Surrogate-model predictions

Within ML-predicted r2SCAN+rVV10, Co2FeSi(110) deposited on AlF3(10-14) (remark: this method failed a lab check: work of separation) is found to have a work of separation of 0.49 J/m². Within ML-predicted r2SCAN+rVV10, Cu(110) deposited on CsICl2(10-11) (remark: this method failed a lab check: work of separation) is found to have a work of separation of 1.63 J/m². Within ML-predicted r2SCAN+rVV10, RuAl(110) bonded to SiO2(001) (α-cristobalite type) (remark: this method failed a lab check: a work of adhesion's change between two substrates) is found to have a work of separation of 1.9 J/m². Within ML-predicted r2SCAN+rVV10, Fd-3m C(111) on Fm-3m PbTe(111) is found to have a work of separation of 1.28 J/m². Pmmn Cu3Al(001) on I-42d MgSiAs2(110) was studied in ML-predicted r2SCAN+rVV10 (remark: this method failed a lab check: work of separation), where its work of separation equals 1.62 J/m². Be(0001) deposited on CuAlS2(103) was studied in ML-predicted r2SCAN+rVV10 (remark: this method failed a lab check: work of separation), where its work of separation equals 1.29 J/m². Within ML-predicted r2SCAN+rVV10, Pnma PrScO3(100) on P-4m2 InGaSb2(100) [zincblende (110)] is found to have a work of separation of 0.68 J/m². Within ML-predicted r2SCAN+rVV10, LaPb3(100) deposited on Co2MnGe(100) is found to have a work of separation of 2.68 J/m².